Approximate values from a learned model for real and hypothetical materials (not simulated directly):

compound & method & remark & result \\
\hline
monolayer BiOBr on Ta2Se & ML-r2SCAN+rVV10 & - & work per unit area to rigidly separate the interface 0.27 J/m² \\
In0.9375Ga0.0625As0.9375Sb0.0625/In0.3125Al0.25Ga0.4375As on InAs(001) & ML-HSE06 + spin-orbit coupling & this method failed a lab check & Ev(In₀.₉₃₇₅Ga₀.₀₆₂₅As₀.₉₃₇₅Sb₀.₀₆₂₅) - Ev(In₀.₃₁₂₅Al₀.₂₅Ga₀.₄₃₇₅As) -0.03 eV \\